According to ML-r2SCAN+rVV10, K2BiAuBr6 (P1) has a hole mass of 1.71 m_e.
According to ML-r2SCAN+rVV10, Ge14H16N2OS (P2_1) has a hole mass of 1.92 m_e.
At the ML-r2SCAN+rVV10 level, C6H15F4NS (P-1) shows a hole mass of 13.6 m_e.
At the ML-r²SCAN level, RbAlGe2O6 (C2/c) shows a hole mass of 4.7 m_e.
According to ML-r²SCAN, K3(TeO3)I (P3) has a hole mass of 9.9 m_e.
According to ML-HSE06 with spin-orbit coupling where it matters, averaged at 300 K, over all directions, Cu2SnSiO3S (Pmn2_1) (carriers: holes) has a mean hole mass in HSE06 of 1.30 mₑ.
According to ML-r²SCAN, Na6P4O10·4H2O (P-1) has a hole mass of 12.3 m_e.
At the ML-r²SCAN level, KRbLi3IO6 (P-3m1) shows a hole mass of 4.1 m_e.
At the ML-r2SCAN+rVV10 level, ordered LiI0.2Br0.8 (P2_1) shows a hole mass of 2.44 m_e.
At the ML-r2SCAN+rVV10 level, C14H20N2S3 (C2) shows a hole mass of 9.0 m_e.
At the ML-r2SCAN+U+rVV10 level, RbCaCeBr6 (P-31c) shows a hole mass of 40 m_e.
At the ML-r2SCAN+U level, MnTaO4 (C2/m) shows a hole mass of 4.0 m_e.
At the ML-r2SCAN+rVV10 level, C6H9Cl3N2O5Sn (P-1) shows a hole mass of 8.1 m_e.
According to ML-r²SCAN, Sc3TaO7 (Aea2) has a hole mass of 2.11 m_e.
According to ML-r²SCAN, ScIn(AsO4)2 (C2/m) has a hole mass of 2.35 m_e.
According to ML-r2SCAN+U, Sr2NiIrO6 (Fm-3m) has a hole mass of 2.48 m_e.
At the ML-r2SCAN+U+rVV10 level, BH4V(BH3)O(PO4) (P2_1) shows a hole mass of 27.8 m_e.
According to ML-r2SCAN+U, barium nickel vanadate (R-3) has a hole mass of 4.1 m_e.
According to ML-r2SCAN+U, Rb2VF6 (Immm) has a hole mass of 25.7 m_e.
According to ML-r²SCAN, CaNi2O6 (P-31m) has a hole mass of 4.3 m_e.
At the ML-r²SCAN level, Gd2VO4(SbO4) (I-4m2) shows a hole mass of 5.2 m_e.
At the ML-r²SCAN level, CaYON (R3m) shows a hole mass of 1.63 m_e.
At the ML-r²SCAN level, Y2Te3O12 (Pbcn) shows a hole mass of 8.6 m_e.
According to ML-r2SCAN+rVV10, Nb3SeIBr6 (P3m1) has a hole mass of 7.6 m_e.
According to ML-r2SCAN+U, BaPbCr2O5 (P4/nmm) has a hole mass of 2.58 m_e.
At the ML-r²SCAN level, Zr2TiAgAs5O19 (R-3c) shows a hole mass of 12.7 m_e.
At the ML-r2SCAN+U level, PbMg3(P2O7)2 (I-4) shows a hole mass of 5.5 m_e.
According to ML-r2SCAN+rVV10, Cu3AgSe8Br4 (R3m) has a hole mass of 2.29 m_e.
According to ML-r²SCAN, LaNd2V3O12 (P-1) has a hole mass of 7.2 m_e.
According to ML-r²SCAN, Mg6Bi4Pd3O18 (I-42d) has a hole mass of 3.7 m_e.
At the ML-r²SCAN level, BaSrLa2ZrBr8F6 (Cm) shows a hole mass of 2.49 m_e.
At the ML-r2SCAN+rVV10 level, K2Hf2S5 (C2/m) shows a hole mass of 0.97 m_e.